{"compound": "a-(P2O5)0.342(TiO2)0.349(ZrO2)0.309", "method": "ML-r2SCAN with HSE06's shift", "remark": "a learned potential made the glass; this method failed a lab check", "predicted optical band gap (Tauc) [eV]": 4.35}
{"compound": "crystalline CuZn deposited on Al2O3, interfacial oxygen 7 nm⁻²", "method": "ML-DFT (r2SCAN)", "remark": "a learned potential made the glass; this method failed a lab check", "effective metal work function [eV]": 5.26}
{"compound": "Mg2HgCdS4", "space_group": "I-42m", "system": "point defect Li_Mg", "method": "ML-r2SCAN with HSE06 band edges", "remark": "further charges may be stable", "charge-state transition level (+/0) referenced to the VBM [eV]": 0.47}
{"compound": "amorphous Ga50Al26Ge16As8 alloy (at.%)", "method": "ML-DFT (r2SCAN)", "remark": "a learned potential made the glass", "static dielectric constant ε0": 18.5}
{"compound": "a-(SiO2)0.712(B2O3)0.13(MgO)0.158", "method": "ML-DFT (r2SCAN)", "remark": "a learned potential made the glass", "static dielectric constant ε0": 4.42}
{"compound": "Dy2Ge2O7", "space_group": "P21/c", "method": "ML-DFT (r2SCAN)", "remark": "4f levels left out", "predicted energy band gap [eV]": 4.49}
{"compound": "Ga0.125Al0.875As/AlP0.125As0.875, pseudomorphic on Si0.25Ge0.75(001)", "method": "ML-HSE06 + SOC", "remark": "this method failed a lab check", "hole barrier from Al0.875Ga0.125As into AlAs0.875P0.125 [eV]": 0.14}
{"compound": "amorphous Co76Fe18Zr6 alloy (at.%)", "method": "ML-DFT (r2SCAN)", "remark": "a learned potential made the glass", "formation energy [eV atom⁻¹]": 0.04}